## interface between largely disordered Pt₃Ca and a-HfO₂, interfacial oxygen 4.5 nm⁻²
ML-DFT (r2SCAN) results
remark: a learned potential made the glass
unrelaxed Wad: 3.14 J m-2

## interface between V₃Sn and a-HfO₂
ML-DFT (r2SCAN) results
remark: a learned potential made the glass
unrelaxed Wad: 1.32 J m-2

## interface between OsTa and a-Al₂O₃, interfacial oxygen 2 nm⁻²
ML-DFT (r2SCAN) results
remark: a learned potential made the glass
unrelaxed Wad: 2.83 J m-2

## interface between V₃Zr and a-Al₂O₃
ML-DFT (r2SCAN) results
remark: a learned potential made the glass
unrelaxed Wad: 3.44 J m-2

## interface between GaSi and a-Al₂O₃
ML-DFT (r2SCAN) results
remark: a learned potential made the glass
unrelaxed Wad: 1.23 J m-2

## interface between crystalline TaWC₂ and a-ZrO₂, interfacial oxygen 2 nm⁻²
ML-DFT (r2SCAN) results
remark: a learned potential made the glass
unrelaxed Wad: 3.59 J m-2

## interface between crystalline CoN and a-Al₂O₃
ML-DFT (r2SCAN) results
remark: a learned potential made the glass
unrelaxed Wad: 1.26 J m-2

## interface between CaSn and a-ZrO₂
ML-DFT (r2SCAN) results
remark: a learned potential made the glass
unrelaxed Wad: 2.31 J m-2

## interface between W₃Bi and a-HfSiO₄, interfacial oxygen 7 nm⁻²
ML-DFT (r2SCAN) results
remark: a learned potential made the glass
unrelaxed Wad: 1.14 J m-2

## interface between AgTa and a-Al₂O₃
ML-DFT (r2SCAN) results
remark: a learned potential made the glass
unrelaxed Wad: 0.81 J m-2

## interface between RhZr and a-Al₂O₃
ML-DFT (r2SCAN) results
remark: a learned potential made the glass
unrelaxed Wad: 2.89 J m-2

## interface between Os₃Pt and a-Al₂O₃
ML-DFT (r2SCAN) results
remark: a learned potential made the glass
unrelaxed Wad: 1.52 J m-2

## AuCa on amorphous HfO2
ML-DFT (r2SCAN) results
remark: a learned potential made the glass
unrelaxed Wad: 2.30 J m-2

## interface between crystalline WAlN₂ and a-SiO₂
ML-DFT (r2SCAN) results
remark: a learned potential made the glass
unrelaxed Wad: 1.61 J m-2

## interface between Ca₃Ta and a-ZrO₂
ML-DFT (r2SCAN) results
remark: a learned potential made the glass
unrelaxed Wad: 3.48 J m-2

## interface between Ru₃Zr and a-SiO₂
ML-DFT (r2SCAN) results
remark: a learned potential made the glass
unrelaxed Wad: 1.69 J m-2